CdSnTeO₆ [P321] by ML-r2SCAN -> zero point energy 70.2 meV/atom
ZnFeHf(PO4)3 [R3c] by ML-r2SCAN+U -> zero point energy 89 meV/atom
LaMnAsO₆ [P312] by ML-r2SCAN+U -> zero point energy 74.2 meV/atom
Bi₂HgTe₄ [R-3m] by ML-r2SCAN -> zero point energy 14.3 meV/atom
Ba₂SeS [Pmn2₁] by ML-r2SCAN+rVV10 -> zero point energy 21.2 meV/atom
BaRuGeO5 [P21/c] by ML-r2SCAN -> zero point energy 66.3 meV/atom
Y₄Ti₄BNCl₁₁ [Pm] by ML-r2SCAN -> zero point energy 40.4 meV/atom
La₂SiO₄Te [Pbcm] by ML-r2SCAN -> zero point energy 63.1 meV/atom
Y2ZnGeAu [P41212] by ML-r2SCAN -> zero point energy 23.3 meV/atom
Ca₄La₄Cu₄Se₉S₃ [P1] by ML-r2SCAN+rVV10 -> zero point energy 26.5 meV/atom
ytterbium(II) hydride (YbH₂) [P-3m1] by ML-r2SCAN+rVV10 -> zero point energy 126 meV/atom
LaGaCoBiO₆ [P-1] by ML-r2SCAN+U -> zero point energy 57.3 meV/atom
MnGa2TeSe3 [P1] by ML-r2SCAN+rVV10 -> zero point energy 27.9 meV/atom
Sr₂Mg(CO₃)₃ [P31c] by ML-r2SCAN -> zero point energy 102 meV/atom
Rb₂LiVF₆ [C2/m] by ML-r2SCAN+U -> zero point energy 43.7 meV/atom
BaLa2O4 [P21/c] by ML-r2SCAN -> zero point energy 42.0 meV/atom
CsMgSn [P4/nmm] by ML-r2SCAN+rVV10 -> zero point energy 20.7 meV/atom
MgZn₂O₃ [Cc] by ML-r2SCAN -> zero point energy 64.5 meV/atom
Ti₂Ni₇Ge₂O₁₅ [C2/c] by ML-r2SCAN -> zero point energy 70.5 meV/atom
K3AsSe3 [C2/m] by ML-r2SCAN+rVV10 -> zero point energy 22.0 meV/atom
K₂Sr₃I₈ [C2/m] by ML-r2SCAN+rVV10 -> zero point energy 14.3 meV/atom
LaAu2 [Imma] by ML-r2SCAN -> zero point energy 14.8 meV/atom
yttrium orthoborate (YBO₃) [R-3c] by ML-r2SCAN -> zero point energy 94 meV/atom
Ca₂BeH₆ [P-62m] by ML-r2SCAN -> zero point energy 149 meV/atom